# Neural-network predictions for known or invented materials (not calculations)

ML-r2SCAN+rVV10 run on monoclinic PrEu2TmSiS7 (P2_1/c, no. 14) finished: mean lattice thermal conductivity with one isotope of each element at 300 K by the Boltzmann equation in r2SCAN = 1.31 W/(m K)
ML-DFT (r2SCAN) run on K2V4O11 (C2/m) finished: mean lattice thermal conductivity with one isotope of each element at 300 K by the Boltzmann equation in r2SCAN = 1.74 W/(m K)
ML-DFT (r2SCAN) run on triclinic La6Y6Sc2Se6O15 (P-1, no. 2) finished: mean lattice thermal conductivity with one isotope of each element at 300 K by the Boltzmann equation in r2SCAN = 3.8 W/(m K)
ML-r2SCAN+rVV10 run on rhombohedral Sc2OTe2 (R-3m, no. 166), temperature: 300 finished: mean lattice thermal conductivity with one isotope of each element at 300 K by the Boltzmann equation in r2SCAN = 6.0 W/(m K)
ML-r2SCAN+rVV10 run on Tl2CoAs4Se6S2 (P-1), temperature: 300 finished: mean lattice thermal conductivity with one isotope of each element at 300 K by the Boltzmann equation in r2SCAN = 0.37 W/(m K)
ML-r2SCAN+rVV10 run on tetragonal CaHfN2 (I4_1/amd, no. 141), at 300 K finished: isotopically pure lattice thermal conductivity = 9.7 W/(m K)
ML-DFT (r2SCAN) run on orthorhombic Ca3U9MnTl12O38 (Cmc2_1, no. 36), at 300 K finished: isotopically pure lattice thermal conductivity = 0.87 W/(m K)
ML-DFT (r2SCAN) run on Yb7Y9Al14O45 (P312) finished: mean lattice thermal conductivity with one isotope of each element at 300 K by the Boltzmann equation in r2SCAN = 4.1 W/(m K)